Every entry in this file is a machine-learned estimate of what the listed functional would return, not a calculated or measured result. Some random noise has been added.

Applied to the nearest-neighbour pair of interstitial Al and one F atom in place of a host S atom in bulk 2H-WS2, estimated HSE06 gives the pair binding energy (energy of the isolated neutral defects minus that of the neutral pair) as 0.6 eV.
The defect-defect binding energy that estimated HSE06 assigns to a defect pair in monolayer WS2 with Fe at a site normally held by W next to an extra Ru atom on the monolayer (remark: all defects neutral) is about 2.66 eV.
Estimated HSE06 puts the pair binding energy (neutral charge states, negative if unbound) for a vacancy on the Ge sublattice and one Te atom in place of a host O atom in adjacent positions in the quartz-type GeO2 lattice at 8.1 eV.
Estimated neutral-pair binding energy for the nearest-neighbour configuration of Mg occupying one B site and Co on the B sublattice in BAs (F-43m) (estimated HSE06): 0.2 eV.
In estimated HSE06, the binding energy (cost of moving the two defects far apart, all species neutral) associated with a complex of the Ni_i defect and vanadium at an interstitial site at nearest-neighbour separation in Cu2O (Pn-3m) is 1.3 eV.
We report the estimated HSE06 defect binding energy (pair and separate parts all uncharged, positive means bound) for C substituting for In with interstitial F as its nearest neighbour in InP (F-43m) as about 0.93 eV.
In this work, the defect binding energy (pair and separate parts all uncharged, positive means bound) for the C_i defect directly beside an extra Ta atom between lattice sites in zircon, ZrSiO4 at the estimated HSE06 level is 4.55 eV.
Our estimated HSE06 estimate of the defect-pair binding energy for Hf at an interstitial site adjacent to substitutional Pt on the Al site in AlN (remark: all defects neutral) is 4.6 eV.
The short answer is that the estimated HSE06 pairwise binding energy for a vacancy left by a missing B atom paired with the Li_B substitutional defect at nearest-neighbour distance in cubic BN (remark: all defects neutral) is 0.78 eV.
Here the pair stabilization energy (energy saved by combining two neutral defects into a neutral complex) for the Hf_i defect as a nearest neighbour of N at a site normally held by O in fluorite CeO2 is given by estimated HSE06 as 1.9 eV.
Checked the estimated HSE06 pair binding energy (neutral charge states, negative if unbound) for a single Sr atom replacing Cd and the V_Te defect in adjacent positions in the zinc-blende CdTe lattice and got about 0.5 eV.
With estimated HSE06, the neutral complex binding energy for a defect pair in BN (P63/mmc) with As occupying one N site next to the V_B defect is 6.6 eV.
